Machine-learning estimates, not calculations

TiIr3(100) on BaSnO3(100)
functional: surrogate r2SCAN+rVV10
remark: this method failed a lab check: work of separation
work per unit area to separate the interface into two free surfaces: 2.74 J/m^2

InTe(111) on K(111)
functional: surrogate r2SCAN+rVV10
work per unit area to separate the interface into two free surfaces: 1.21 J/m^2

Cu3Au(110) on Mg2GeO4(111)
functional: surrogate r2SCAN+rVV10
remark: this method failed a lab check: work of separation
work per unit area to separate the interface into two free surfaces: 1.69 J/m^2

Ba2SnO4(001) on K3As(0001)
functional: surrogate r2SCAN+rVV10
work per unit area to separate the interface into two free surfaces: 0.44 J/m^2

Pm-3m YPt3(110) on P63mc PbI2(0001) [4H polytype]
functional: surrogate r2SCAN+rVV10
remark: this method failed a lab check: work of separation
work per unit area to separate the interface into two free surfaces: 1.11 J/m^2

Cr3C(011) on ScSi(111)
functional: surrogate r2SCAN+rVV10
work per unit area to separate the interface into two free surfaces: 3.92 J/m^2

Ti2AlC(0001) on ZnGeN2(010)
functional: surrogate r2SCAN+rVV10
remark: this method failed a lab check: work of separation
work per unit area to separate the interface into two free surfaces: 3.95 J/m^2

P21/m Ir4Si5(001) on Pn-3m Cu2O(111)
functional: surrogate r2SCAN+rVV10
remark: this method failed a lab check: work of separation
work per unit area to separate the interface into two free surfaces: 2.63 J/m^2

TiSe(10-10) on CaBr2(100)
functional: surrogate r2SCAN+rVV10
remark: this method failed a lab check: work of separation
work per unit area to separate the interface into two free surfaces: 0.31 J/m^2

Cu2CdSnS4(001) on CuBS2(101)
functional: surrogate r2SCAN+rVV10
work per unit area to separate the interface into two free surfaces: 0.57 J/m^2

Pnma MoGe2(100) on I4/mmm HfH2(101)
functional: surrogate r2SCAN+rVV10
work per unit area to separate the interface into two free surfaces: 2.69 J/m^2

SrNb4O6(001) on CaHI(001)
functional: surrogate r2SCAN+rVV10
remark: this method failed a lab check: work of separation
work per unit area to separate the interface into two free surfaces: 0.66 J/m^2

Ni(111) deposited on Ta2O5(100)
functional: surrogate r2SCAN+rVV10
remark: this method failed a lab check: a work of adhesion's change between two substrates
reversible work per unit area to separate the interface into two free surfaces: 1.22 J/m^2

tetragonal BaTiO3(100) on InSb(100)
functional: surrogate r2SCAN+rVV10
work per unit area to separate the interface into two free surfaces: 0.74 J/m^2

Ni(100) on Ti2GaN(0001)
functional: surrogate r2SCAN+rVV10
work per unit area to separate the interface into two free surfaces: 5.61 J/m^2

β-W(100) on Al(100)
functional: surrogate r2SCAN+rVV10
work per unit area to separate the interface into two free surfaces: 4.42 J/m^2

V(100) on BaNb4O6(001)
functional: surrogate r2SCAN+rVV10
work per unit area to separate the interface into two free surfaces: 3.73 J/m^2

YPt2(110) on LaFeO3(100)
functional: surrogate r2SCAN+rVV10
remark: this method failed a lab check: work of separation
work per unit area to separate the interface into two free surfaces: 2.13 J/m^2

Ti8C5(01-12) on cubic CuI(110)
functional: surrogate r2SCAN+rVV10
remark: this method failed a lab check: work of separation
work per unit area to separate the interface into two free surfaces: 1.58 J/m^2

CuZn(110) deposited on VB(111)
functional: surrogate r2SCAN+rVV10
remark: this method has passed no lab check, and failed one on pairs that react
reversible work per unit area to separate the interface into two free surfaces: 3.41 J/m^2

I-42d AgAlSe2(101) on Fm-3m MgO(100)
functional: surrogate r2SCAN+rVV10
work per unit area to separate the interface into two free surfaces: 0.73 J/m^2

La4Ti3O12(01-12) on BeAl2O4(100)
functional: surrogate r2SCAN+rVV10
work per unit area to separate the interface into two free surfaces: 2.38 J/m^2

TiSe2(0001) on RuO2(110)
functional: surrogate r2SCAN+rVV10
work per unit area to separate the interface into two free surfaces: 0.39 J/m^2

P42/mnm RuO2(110) on Pm-3m TbHg(110)
functional: surrogate r2SCAN+rVV10
work per unit area to separate the interface into two free surfaces: 4.13 J/m^2

Mo(100) on Nb3Sn(111)
functional: surrogate r2SCAN+rVV10
work per unit area to separate the interface into two free surfaces: 4.71 J/m^2

TaIr3(100) on PbI2(0001)
functional: surrogate r2SCAN+rVV10
remark: this method failed a lab check: work of separation
work per unit area to separate the interface into two free surfaces: 1.19 J/m^2

VH2(110) on ZrAl3(001)
functional: surrogate r2SCAN+rVV10
work per unit area to separate the interface into two free surfaces: 2.75 J/m^2

FeAl6(100) on Ni(111)
functional: surrogate r2SCAN+rVV10
work per unit area to separate the interface into two free surfaces: 3.72 J/m^2

hexagonal BN(0001) on Sc2S3(001)
functional: surrogate r2SCAN+rVV10
work per unit area to separate the interface into two free surfaces: 0.33 J/m^2

Cr2AlC(0001) on LaSb(100)
functional: surrogate r2SCAN+rVV10
work per unit area to separate the interface into two free surfaces: 2.49 J/m^2

Co2B(101) on NiSi(011)
functional: surrogate r2SCAN+rVV10
work per unit area to separate the interface into two free surfaces: 4.28 J/m^2

CuAu(101) deposited on RuO2(101)
functional: surrogate r2SCAN+rVV10
remark: this method has passed no lab check, and failed one on pairs that react
reversible work per unit area to separate the interface into two free surfaces: 1.52 J/m^2